Task: estimate the ML-r2SCAN+rVV10 result for Si0.71La0.23B0.06O1.304N0.368 glass (remark: a learned potential made the glass).
Answer: density 3.6 g/cm³

Task: estimate the ML-r2SCAN+rVV10 with HSE06 band edges result for monolayer WS2 on Ru(0001) (remark: this method failed a lab check).
Answer: electron barrier 0.8 eV